Rough figures, taken from calculations and perturbed at random.

In the case of the Ge–N complex (Ge<sub>In</sub>–N<sub>O</sub>) in c-In<sub>2</sub>O<sub>3</sub> (remark: the host may rearrange around Ge_In–N_O(+5); Ge_In–N_O(+5) may not be converged), the E<sub>c</sub> − ε(+5/+3) from approximate HSE is about 1.76 eV.
The approximate r²SCAN value of the vacancy formation energy for vacancy-assisted diffusion of substitutional Si on Ta sites in bcc Ta is 3.5 eV.
Result for P2<sub>1</sub>/m Nb<sub>2</sub>Se<sub>3</sub> (10-1)/Fm-3m BaSe (100) (remark: this method failed a lab check: a barrier's change between two metals on one substrate), approximate r2SCAN+rVV10 with HSE06 band edges level, hole injection barrier: about 1.0 eV.
The valence band discontinuity ΔE<sub>v</sub> (positive if higher in In<sub>2</sub>Se<sub>3</sub>-oct) that approximate r2SCAN+rVV10 with HSE06 band edges assigns to LaOBr on In2Se3-oct (remark: this method failed a lab check: barrier for holes) is about 1.1 eV.
Note that the approximate HSE06 with spin–orbit coupling conduction band discontinuity ΔE<sub>c</sub> (positive if higher in InP) for In0.75Al0.25As0.4375P0.5625/InP on InP(001) is -0.1 eV.
The approximate HSE binding energy E<sub>b</sub> (energy cost of separating the pair) for E<sub>F</sub> at the CBM for the Si–Si complex (Si<sub>Ga</sub>–Si<sub>In</sub>) in CuAu-I ordered In<sub>0.5</sub>Ga<sub>0.5</sub>As (P-4m2, modeled as an ordered alloy) (remark: Si_Ga–Si_In(+2) can rearrange into a lower defect) is about -0.4 eV.
Approximate HSE puts the ε(−1/−2) − E<sub>v</sub> for the Zn–Zn complex (Zn<sub>Al</sub>–Zn<sub>Al</sub>) in alpha-Al<sub>2</sub>O<sub>3</sub> (R-3c) at 1.8 eV.
